ML-r2SCAN meta-GGA predicts that amorphous lanthanum silicon oxynitride (La$_{0.53}$Si$_{0.47}$O$_{1.116}$N$_{0.413}$) (remark: a learned potential made the glass) has a formation energy of -2.8 eV per atom. ML-r²SCAN+rVV10 predicts that Ba2SrCu in Cmcm has a G-modulus of 7 GPa.